Estimates, from a fitted model

Columns: ML-estimated smallest direct gap [eV]; ML-estimated band gap [eV]; ML-estimated α_L [10⁻⁶/K]; ML-estimated volume per atom [Å³]
LiSeBr: 2.31, 2.1, 37, 24
Sr₀.₀₅Ba₀.₉₅Se: 3.42, 3.5, 15, 35
Na3Sn2Bi6I29: 1.71, 1.5, 29, 42
Li₁₁Si₆SN₁₁: 5.50, 5.0, 13, 10.1
MgErCuSe3 (Cmcm): 2.20, 2.0, 14, 22
TlK₃Cl₆: 4.05, 3.2, 37, 29
GaC₃S₂NCl₅ (P-1): 4.20, 3.6, 28, 23
MnIN: 2.07, 2.4, 19, 23